Estimates from a network trained on simulations for real and hypothetical materials.

ML-DFT-r2SCAN gives VN on top of AlN(0001̄) an interfacial energy γ of 1.50 J/m2. ML-DFT-r2SCAN predicts that HfGe on CdTe(110) has an interfacial energy γ of 0.79 J/m2. ML-DFT-r2SCAN gives ScNiSi on top of In₂AsP(001) an interfacial energy γ of 0.10 J/m2. ML-DFT-r2SCAN gives TiOs on top of AlGaN₂(101̄0) an interfacial energy γ of 1.51 J/m2. ML-DFT-r2SCAN gives PdGa on AlGaN2(0001) an interfacial energy γ of 1.63 J/m2. ML-DFT-r2SCAN gives MoSi2 on AlN(0001) an interfacial energy γ of 2.83 J/m2. ML-DFT-r2SCAN predicts that CoIn2 on InAlAs2(001) has an interfacial energy γ of 0.61 J/m2. ML-DFT-r2SCAN gives Zr₅Pb₃ on top of ZnSe(001) an interfacial energy γ of -0.35 J/m2. ML-DFT-r2SCAN predicts that Ru on BAs(110) has an interfacial energy γ of 1.54 J/m2. ML-DFT-r2SCAN predicts that Rh₃Se₈ on top of AlSb(110) has an interfacial energy γ of 0.11 J/m2. ML-DFT-r2SCAN gives WSi₂ on top of β-Ga₂O₃(001) an interfacial energy γ of 1.84 J/m2. ML-DFT-r2SCAN predicts that YRh₂ on top of AlN(101̄0) has an interfacial energy γ of 1.72 J/m2.